Machine-learning estimates, not calculations

| formula | symmetry | system | functional | result |
|---|---|---|---|---|
| alpha-SnO | P4/nmm | Ti substitutional on Sn adjacent to a vacant O site | surrogate DFT-HSE06 | Eb (positive if bound) for EF at the CBM -0.07 eV |
| zinc-blende GaAs | F-43m | Se substitutional on As adjacent to Ni at an interstitial site | surrogate DFT-HSE06 | Eb (positive if bound) for neutral pair from neutral constituents 0.04 eV |
| HfSiO4 | I41/amd | Ga substitutional on Hf adjacent to Na at an interstitial site | ML-estimated DFT-HSE06 | Eb (positive if bound) for (Ga_Hf–Na_i)²⁻ formed from Ga_Hf⁻ + Na_i⁻ 1.65 eV |
| zinc-blende InP | F-43m | C substitutional on In adjacent to Mn at an interstitial site | surrogate DFT-HSE06 | Eb (positive if bound) for (C_In–Mn_i)³⁺ formed from C_In⁺ + Mn_i²⁺ 0.08 eV |
| hexagonal GaN | - | Li substitutional on Ga adjacent to a Zr substitutional on Ga | ML-DFT-HSE06 | Eb (positive if bound) for (Li_Ga–Zr_Ga)⁻ formed from Li_Ga²⁻ + Zr_Ga⁺ 1.19 eV |
| α-Al2O3 | R-3c | B substitutional on Al adjacent to a Sr substitutional on Al | ML-estimated DFT-HSE06 | Eb (positive if bound) for (B_Al–Sr_Al)³⁻ formed from B_Al²⁻ + Sr_Al⁻ 0.05 eV |
| zinc-blende CdTe | F-43m | Na on Cd's site next to interstitial vanadium (V, which isn't a vacancy) | ML-estimated DFT-HSE06 | Eb (positive if bound) for (Na_Cd–vanadium_i)⁺ formed from Na_Cd⁻ + vanadium_i²⁺ 0.81 eV |
| diamond-cubic Ge | Fd-3m | substitutional N adjacent to F at an interstitial site | estimated DFT-HSE06 | Eb (positive if bound) for neutral pair from neutral constituents 1.43 eV |